ML estimates for materials that may not exist (not simulated directly)

We ran ML-r2SCAN+U on Sr2LaMoO6 (Pc) and found that its mean electron effective mass is 2.8 electron masses.
We ran ML-r2SCAN+rVV10 on PdPb2Br6 (P2_1/c) and found that its mean electron effective mass is 3.0 electron masses.
We ran ML-r2SCAN+rVV10 on C12H9BrN2O4 (P-1) and found that its mean electron effective mass is 7.1 electron masses.
When RuBaIn4O6 (C2) is calculated with ML-r²SCAN, the mean electron effective mass is 0.42 electron masses.
When Y2BaTe4 (Cmcm) is calculated with ML-r2SCAN+rVV10, the mean electron effective mass is 0.47 electron masses.
When HfCs4Se4 (I-42m) is calculated with ML-r2SCAN+rVV10, the mean electron effective mass is 0.77 electron masses.
We ran ML-r2SCAN+rVV10 on HgCsFCl2 (Cmcm) and found that its mean electron effective mass is 0.54 electron masses.
We ran ML-r²SCAN on TaHfErCa2SiO10 (C2) and found that its mean electron effective mass is 2.01 electron masses.
We ran ML-r2SCAN+rVV10 on C16H17NO4S2 (P4_32_12) and found that its mean electron effective mass is 9.5 electron masses.
We ran ML-HSE06 with spin-orbit coupling where it matters, over all directions on Ga2Zn3Te6 (R3) and found that its mean electron effective mass is 0.264 electron masses.
When RbAg2BiBr6 (R-3) is calculated with ML-r2SCAN+rVV10, the mean electron effective mass is 0.92 electron masses.
We ran ML-r²SCAN on Ba4OSe2S (Imma) and found that its mean electron effective mass is 0.51 electron masses.
We ran ML-r²SCAN on H7C12S4Br2N5 (P2_1/c) and found that its mean electron effective mass is 6.8 electron masses.
We ran ML-r2SCAN+U on CdBiAsO5 (P-1) and found that its mean electron effective mass is 0.82 electron masses.
When Li2WTe4O12 (C2/c) is calculated with ML-r²SCAN, the mean electron effective mass is 2.8 electron masses.
We ran ML-r2SCAN+U on W16Sr7AsO48 (P1) and found that its mean electron effective mass is 9.0 electron masses.
We ran ML-r²SCAN on Na3ZnCO7P (P-1) and found that its mean electron effective mass is 0.57 electron masses.
We ran ML-HSE06 with spin-orbit coupling where it matters, over all directions on Ba2(SO4)2·H2O (P3_1) (carriers: electrons) and found that its mean electron effective mass is 0.53 electron masses.
We ran ML-r2SCAN+U on W2RuNiMn2O12 (P-1) and found that its mean electron effective mass is 3.3 electron masses.
When KVH2Cl8 (P-1) is calculated with ML-r2SCAN+rVV10, the mean electron effective mass is 5.1 electron masses.
When LiK3P2O7 (Pcca) is calculated with ML-r²SCAN, the mean electron effective mass is 0.55 electron masses.
We ran ML-r²SCAN on InMg2AgS4 (Cm) and found that its mean electron effective mass is 0.242 electron masses.
We ran ML-r2SCAN+U on SrIn2O4 (P4_2/ncm) and found that its mean electron effective mass is 0.28 electron masses.
We ran ML-r²SCAN on Y2Cr3O12 (Fddd) and found that its mean electron effective mass is 1.82 electron masses.
When BeRbPO4 (P-1) is calculated with ML-r²SCAN, the mean electron effective mass is 0.52 electron masses.
We ran ML-r2SCAN+rVV10 on SOF2 (P2_1) and found that its mean electron effective mass is 4.0 electron masses.
We ran ML-r²SCAN on HfSnSe3 (Pnma) and found that its mean electron effective mass is 0.71 electron masses.
We ran ML-r²SCAN on Te3P4 (P-43m) and found that its mean electron effective mass is 0.45 electron masses.
When PtNaRbCl6 (P2) is calculated with ML-r²SCAN, the mean electron effective mass is 5.2 electron masses.
When ordered Al2Se2.75S0.25 (Pca2_1) is calculated with ML-r2SCAN+rVV10, the mean electron effective mass is 0.41 electron masses.
When P2H8IBr (Pmmn) is calculated with ML-r2SCAN+rVV10, the mean electron effective mass is 0.59 electron masses.
We ran ML-r2SCAN+U+rVV10 on MnRbAsCl6 (P312) and found that its mean electron effective mass is 2.21 electron masses.